Surrogate-model predictions

ML-estimated r2SCAN+rVV10 predicts that the Tm(10-11)/tetragonal HfO2(101) interface (remark: this method failed a lab check: work of separation) has an ideal work of separation (W_sep) of 2.43 J m-2.

ML-estimated r2SCAN+rVV10 gives the FeNi3(110)/RbNdSe2(10-11) interface (remark: this method failed a lab check: work of separation) an ideal work of separation (W_sep) of 1.29 J m-2.

ML-estimated r2SCAN+rVV10 gives the LuMg(110)/Sb2Te3(0001) interface (remark: this method failed a lab check: work of separation) an ideal work of separation (W_sep) of 1.8 J m-2.

ML-estimated r2SCAN+rVV10 gives the cubic ZnS(110)/SiS2(010) interface an ideal work of separation (W_sep) of 0.17 J m-2.